Rough figures, taken from calculations and perturbed at random

Calculations on La on the Hf sublattice next to substitutional Zr on the Hf site in ferroelectric orthorhombic HfO2 with approximate HSE06 yield a transition level below conduction band (0/-1) of 4.92 eV.
With approximate HSE06, we obtain for Ge vacancy in rutile GeO2 (remark: v_Ge(0) can rearrange into a lower defect; the host may rearrange around v_Ge(0); the host may rearrange around v_Ge(-1); v_Ge can rearrange into a lower defect) a distance of the 0/-1 level below the conduction band of 1.94 eV.
With approximate HSE06, we obtain for the As_Si-V_O complex in alpha-quartz SiO2 in P3221 (remark: the host may rearrange around As_Si–v_O(+1)) an energy of the +1/0 transition below the conduction band bottom of 2.74 eV.
Calculations on the 1NN complex of Mg on the Al sublattice with a single F atom replacing O in theta-Al2O3 with approximate HSE06 yield a E_C − ε(+1/0) of 6.44 eV.
With approximate HSE06, we obtain for the Al_In-N_O complex in c-In2O3 (remark: the host may rearrange around Al_In–N_O(+4); the host may rearrange around Al_In–N_O(+3)) a E_C − ε(+4/+3) of 1.48 eV.
Calculations on yttrium in place of one hafnium atom beside a N_O substitution in HfZrO4 in Pc (an ordered alloy) with approximate HSE06 (remark: the host may rearrange around N_O–Y_Hf(+4); N_O–Y_Hf(+4) may not be converged) yield a charge transition level (+4/+3) below the conduction band minimum of 4.18 eV.
With approximate HSE06, we obtain for a complex of a vacancy on the B site and a H atom at an interstitial site in cubic BN an energy of the 0/-1 transition below the conduction band bottom of 4.17 eV.
With approximate HSE06, we obtain for the Al_Zr-Ta_Zr complex in monoclinic ZrO2 a ε(0/-1) measured down from the conduction band edge of 0.4 eV.
With approximate HSE06, we obtain for a V_W vacancy in bulk 2H-WS2 (remark: v_W(-3) may not be converged) a CBM-referenced depth of ε(-2/-3) of -0.08 eV.